These calculated values have been blurred a little, so none is exact

crystal	symmetry	case	functional	remark	result
wurtzite GaN	P63mc	nearest-neighbor pair of a V_Ga vacancy and magnesium in place of one gallium atom	approximate HSE06	the host may rearrange around Mg_Ga–v_Ga(+1); Mg_Ga–v_Ga can rearrange into a lower defect	reaction energy gain for Mg_Ga(0) + v_Ga(+1) → Mg_Ga–v_Ga(+1) 1.55 eV
α-quartz SiO2	-	first-neighbour pair formed by the As-on-Si substitution and B occupying one Si site	approximate HSE06	-	binding energy for all-neutral constituents 3.17 eV
diamond	-	nearest-neighbour pair of a single Be atom replacing C and Be substituting for C	approximate HSE06	-	binding energy (positive if they attract) (Be_C(0) + Be_C(0) → Be_C–Be_C(0)) 2.98 eV
3C-SiC	-	empty C lattice site immediately neighbouring one B atom in place of a host Si atom	approximate HSE06	-	energy lowering upon pairing, B_Si(-1) + v_C(+2) → B_Si–v_C(+1) 2.73 eV
β-Si3N4	P63/m	first-neighbour pair formed by the Hf_Si substitutional defect and the V_N defect	approximate HSE06	-	binding energy for Hf_Si(0) + v_N(0) → Hf_Si–v_N(0) 1.93 eV
beta-Ga2O3	C2/m	S atom occupying an O site beside Hf on the Ga site	approximate HSE06	Hf_Ga–S_O(+5) may not be converged; the host may rearrange around Hf_Ga–S_O(+5); S_O(+4) may not be converged; the host may rearrange around S_O(+4)	binding energy (Fermi level at the host's own trapped hole's level) -1.63 eV
cubic GaAs	-	nearest-neighbor pair of N replacing an As atom and Cu in place of one Ga atom	approximate HSE06	-	binding energy (positive if they attract) (Cu_Ga(-2) + N_As(0) → Cu_Ga–N_As(-2)) 0.28 eV
monoclinic HfO2	P21/c	Si substituting for Hf paired with an O vacancy	approximate HSE06	some electrons of Si_Hf(-2) may be the host's own	binding energy for Si_Hf(-2) + v_O(0) → Si_Hf–v_O(-2) 0.49 eV
InGaZnO4	P2/m	Hf_In-V_Ga pair, an ordered alloy	approximate HSE06	Hf_In–v_Ga can rearrange into a lower defect; v_Ga can rearrange into a lower defect	binding energy (positive if they attract) (Hf_In(+1) + v_Ga(-3) → Hf_In–v_Ga(-2)) 1.15 eV
monoclinic ZrO2	P21/c	complex of C at a site normally held by O and one Cl atom in place of a host O atom at nearest-neighbour separation	approximate HSE06	a level of C_O–Cl_O may be missing	neutral-state association energy 2.49 eV
bulk 2H-MoS2	-	O on S's site next to Ti on Mo's site	approximate HSE06	-	binding energy (positive if they attract) (O_S(0) + Ti_Mo(-2) → O_S–Ti_Mo(-2)) 0.11 eV
zircon, ZrSiO4	-	missing Si atom beside a F_O substitution	approximate HSE06	F_O–v_Si can rearrange into a lower defect; the host may rearrange around v_Si(-1); v_Si can rearrange into a lower defect	fixed-charge binding energy for F_O(+1) + v_Si(-1) → F_O–v_Si(0) 2.53 eV
wurtzite AlN	-	Mg on the Al site beside a Li_Al substitution	approximate HSE06	-	pair binding energy at total charge -3 -1.29 eV
zircon-type HfSiO4	-	P at a site normally held by Si paired with an extra H atom between lattice sites at nearest-neighbour distance	approximate HSE06	-	binding energy for P_Si(-1) + H_i(-1) → P_Si–H_i(-2) 0.3 eV
MgO	Fm-3m	F_O-Ti_Mg complex	approximate HSE06	-	binding energy associated with F_O(+1) + Ti_Mg(+1) → F_O–Ti_Mg(+2) -0.61 eV
HfZrO4	Pc	complex of Y on the Zr sublattice and the Ga-on-Hf substitution at nearest-neighbour separation, an ordered alloy	approximate HSE06	Ga_Hf–Y_Zr(-4) can rearrange into a lower defect; some electrons of Ga_Hf–Y_Zr(-4) may be the host's own; the host may rearrange around Ga_Hf–Y_Zr(-4); some electrons of Ga_Hf(-3) may be the host's own; the host may rearrange around Ga_Hf(-3)	stabilization energy of the pair in Ga_Hf(-3) + Y_Zr(-1) → Ga_Hf–Y_Zr(-4) -0.22 eV
bulk hexagonal BN	-	O_N substitution next to substitutional Si on the B sublattice	approximate HSE06	O_N–Si_B(-2) may not be converged	energy lowering upon pairing, O_N(-1) + Si_B(-1) → O_N–Si_B(-2) 1.9 eV
fluorite CaF2	-	Na on Ca's site next to interstitial F	approximate HSE06	the host may rearrange around F_i(+1)	binding energy (positive if they attract) (Na_Ca(0) + F_i(+1) → Na_Ca–F_i(+1)) -0.02 eV
germanium	-	V_Ge-F_i complex	approximate HSE06	-	energy lowering upon pairing, v_Ge(0) + F_i(+1) → v_Ge–F_i(+1) 1.82 eV
zinc-blende InP	-	Be_In-Mg_In pair	approximate HSE06	-	energy gain upon Be_In(-1) + Mg_In(-1) → Be_In–Mg_In(-2) -0.11 eV
silicon	-	In on Si's site next to Zn on Si's site	approximate HSE06	-	binding energy (positive if they attract) (Fermi level at mid-gap) 0.97 eV